| Formula | Space group | System | Theory | Remark | Result |
|---|---|---|---|---|---|
| Na3RhCl6O12 | R-3m, rhombohedral | - | ML-DFT (r2SCAN) | without LO-TO splitting | top zone-centre optical mode 968 1/cm |
| ScNH3Br3 (100) surface | P-1, triclinic | from the bulk band edges | ML-hybrid DFT (HSE06) | - | ionisation energy 7.6 eV |